Estimates from a network trained on simulations for materials that may not exist.

Q: What does ML-r²SCAN give for Ta2NbSi2(311) (space group No. 127)?
A: The r²SCAN adsorption energy of Cl is -2.42 eV.

Task: estimate the ML-RPBE result for Mg2Nb3Si4(10-10) (space group No. 187).
Answer: nitrogen adsorption energy calculated with the RPBE functional -1.30 eV

Q: What does ML-RPBE give for La4AgC(100) (space group No. 15)?
A: The sulfur adsorption energy calculated with the RPBE functional is -3.52 eV.

Task: estimate the ML-RPBE result for LaTm7Co16Si16(100) (space group No. 142).
Answer: DFT-RPBE CH3 adsorption energy 0.14 eV

Task: estimate the ML model of the study of adsorption in HSE06 (starting from r2SCAN+rVV10's structures) result for In4BN2(130) (space group No. 63).
Answer: HSE06 adsorption energy of S -0.92 eV

Task: estimate the ML model of the study of adsorption in HSE06 (starting from r2SCAN's structures) result for the (101) surface of U8NbMo2Tc (space group Pmmm).
Answer: HSE06 adsorption energy of S -3.14 eV

Task: estimate the ML model of the study of adsorption in HSE06+D4 (starting from r2SCAN's structures) result for Ga4B2S9(010) (space group No. 36).
Answer: HSE06-D4 Ead of H 0.90 eV

Q: What does ML-r²SCAN give for the (101) surface of MgGa2TiO6 (space group Imma)?
A: The ΔE_CO* (r2SCAN) is -0.60 eV.

Task: estimate the ML-RPBE result for the (010) surface of Ba3Ga5 (space group Cmcm).
Answer: hydrogen adsorption energy calculated with the RPBE functional -0.18 eV

Task: estimate the ML-RPBE result for Re2OsC(10-13) (space group No. 186).
Answer: carbon adsorption energy calculated with the RPBE functional 0.97 eV

Q: What does an ML model of the study of adsorption in HSE06+D4 (starting from r2SCAN's structures) give for Ba8ZnGe2(100) (space group No. 12)?
A: The OH adsorption energy (HSE06+D4) is -2.40 eV.

Q: What does an ML model of the study of adsorption in HSE06 (starting from r2SCAN's structures) give for Li4Cu23Ni2B10(001) (space group No. 12)?
A: The HSE06 adsorption energy of F is -1.22 eV.

Task: estimate the ML-RPBE result for K3Sb7O12(80-1) (space group No. 12).
Answer: nitrogen adsorption energy calculated with the RPBE functional 2.41 eV

Q: What does ML-RPBE give for Sr9Ca2Pb2O6(001) (space group No. 123)?
A: The hydrogen adsorption energy calculated with the RPBE functional is -0.66 eV.

Task: estimate the ML model of the study of adsorption in HSE06 (starting from r2SCAN+rVV10's structures) result for the (10-10) surface of GaMg (space group P63/mmc).
Answer: HSE06 adsorption energy of S -1.43 eV

Task: estimate the ML-RPBE result for Pd8Ga2Sb(105) (space group No. 12).
Answer: hydrogen adsorption energy calculated with the RPBE functional -0.29 eV

Task: estimate the ML-RPBE result for K6Ga7Sb2N4(10-13) (space group No. 164).
Answer: nitrogen adsorption energy calculated with the RPBE functional 0.78 eV

Q: What does an ML model of the study of adsorption in HSE06+D4 (starting from r2SCAN's structures) give for Sc3S2(10-14) (space group No. 167)?
A: The HSE06-D4 Ead of N is -3.67 eV.

Task: estimate the ML model of the study of adsorption in HSE06+D4 (starting from r2SCAN's structures) result for the (11-21) surface of ZrCdGaGe (space group P-3m1).
Answer: CO adsorption energy (HSE06+D4) -1.26 eV

Q: What does ML-RPBE give for the (103) surface of La2ThH6 (space group I4/mmm)?
A: The hydrogen adsorption energy calculated with the RPBE functional is -0.45 eV.

Q: What does ML-RPBE give for V2NbO6(110) (space group No. 136)?
A: The carbon adsorption energy calculated with the RPBE functional is 4.35 eV.

Q: What does ML-RPBE give for the (101) surface of ErRuSi (space group Pnma)?
A: The oxygen adsorption energy calculated with the RPBE functional is -1.63 eV.

Q: What does ML-r²SCAN give for MnCoB3(130) (space group No. 63)?
A: The r²SCAN adsorption energy of H is -0.52 eV.

Task: estimate the ML model of the study of adsorption in HSE06 (starting from r2SCAN's structures) result for Ti3Sn(110) (space group No. 216).
Answer: CO adsorption energy (HSE06) -3.22 eV